Machine-learning estimates, not calculations

{"formula": "Fd-3m ZrMo2(100) on Pnma IrGe(001)", "xc": "ML-estimated r²SCAN+rVV10", "work of separation [J/m²]": 4.6}
{"formula": "YH2(111) [Fm-3m] deposited on MnPt(101) [P4/mmm]", "xc": "ML-estimated r²SCAN+rVV10", "work of separation [J/m²]": 2.19}
{"formula": "LaPt2(110) [Fd-3m] deposited on YGe3(010) [Cmcm]", "xc": "ML-estimated r²SCAN+rVV10", "work of separation [J/m²]": 2.93}
{"formula": "Cu3Al(100) [Pmmn] deposited on NdAlO3(10-11) [R-3c]", "xc": "ML-estimated r²SCAN+rVV10", "remark": "this method failed a lab check: work of separation", "work of separation [J/m²]": 1.08}
{"formula": "NbAs(103) [I4_1md] deposited on Th(110) [Fm-3m]", "xc": "ML-estimated r²SCAN+rVV10", "work of separation [J/m²]": 2.81}
{"formula": "LaS(100) [Fm-3m] deposited on SrNb4O6(001) [P4/mmm]", "xc": "ML-estimated r²SCAN+rVV10", "work of separation [J/m²]": 2.08}
{"formula": "interface between Rh(001) and Mo-terminated CuAl2-type Mo2B(001)", "xc": "ML-estimated r²SCAN+rVV10", "remark": "this method has passed no lab check, and failed one on pairs that react", "work of separation [J/m²]": 6.13}
{"formula": "R-3 Mo3Te4(10-11) on Cmcm TiSi2(010)", "xc": "ML-estimated r²SCAN+rVV10", "work of separation [J/m²]": 1.68}
{"formula": "TaB(001) [Cmcm] deposited on KSmS2(10-14) [R-3m]", "xc": "ML-estimated r²SCAN+rVV10", "remark": "this method failed a lab check: work of separation", "work of separation [J/m²]": 1.46}
{"formula": "YGe3(001) [Cmcm] deposited on CaI2(0001) [P-3m1]", "xc": "ML-estimated r²SCAN+rVV10", "remark": "this method failed a lab check: work of separation", "work of separation [J/m²]": 0.28}
{"formula": "V3Si(110) [Pm-3n] deposited on ScRh3(111) [Pm-3m]", "xc": "ML-estimated r²SCAN+rVV10", "work of separation [J/m²]": 4.94}
{"formula": "Na(100) [Im-3m] deposited on HfO2(111) [Fm-3m]", "xc": "ML-estimated r²SCAN+rVV10", "remark": "this method failed a lab check: work of separation", "work of separation [J/m²]": 0.62}
{"formula": "Al(111) on ZnTiO3(10−14) (ilmenite structure)", "xc": "ML-estimated r²SCAN+rVV10", "remark": "this method failed a lab check: a work of adhesion's change between two substrates", "work of separation [J/m²]": 1.27}
{"formula": "interface between Mg(0001) and FeB-type ZrSi(210)", "xc": "ML-estimated r²SCAN+rVV10", "remark": "this method has passed no lab check, and failed one on pairs that react", "work of separation [J/m²]": 1.82}
{"formula": "interface between Ce(111) and rock salt-type NaCl(110)", "xc": "ML-estimated r²SCAN+rVV10", "remark": "this method failed a lab check: a work of adhesion's change between two substrates", "work of separation [J/m²]": 0.76}
{"formula": "Cmcm YGe(001) on P-43m Cu3NbSe4(110)", "xc": "ML-estimated r²SCAN+rVV10", "remark": "this method failed a lab check: work of separation", "work of separation [J/m²]": 1.33}
{"formula": "Pm-3m NbRh3(110) on Pnma Ca3AsN(100)", "xc": "ML-estimated r²SCAN+rVV10", "remark": "this method failed a lab check: work of separation", "work of separation [J/m²]": 2.39}
{"formula": "C2/m MnPS3(001) on R-3m RbDyO2(0001)", "xc": "ML-estimated r²SCAN+rVV10", "work of separation [J/m²]": 0.27}
{"formula": "interface between Au(111) and zircon-type YPO4(100)", "xc": "ML-estimated r²SCAN+rVV10", "remark": "this method failed a lab check: a work of adhesion's change between two substrates", "work of separation [J/m²]": 0.62}
{"formula": "NbRu(101) [P4/mmm] deposited on Sc2C(10-10) [P-3m1]", "xc": "ML-estimated r²SCAN+rVV10", "work of separation [J/m²]": 2.9}
{"formula": "Pm-3m ZrRu(100) on Pnma Ni2Si(100)", "xc": "ML-estimated r²SCAN+rVV10", "work of separation [J/m²]": 4.68}
{"formula": "W(111) [Im-3m] deposited on PtSe2(0001) [P-3m1]", "xc": "ML-estimated r²SCAN+rVV10", "work of separation [J/m²]": 2.2}
{"formula": "NiAl(110) on In2O3(11−20) (corundum structure)", "xc": "ML-estimated r²SCAN+rVV10", "remark": "this method failed a lab check: a work of adhesion's change between two substrates", "work of separation [J/m²]": 1.91}
{"formula": "TiW(110) [Fd-3m] [bcc (110)] deposited on Pt(110) [Fm-3m]", "xc": "ML-estimated r²SCAN+rVV10", "work of separation [J/m²]": 5.8}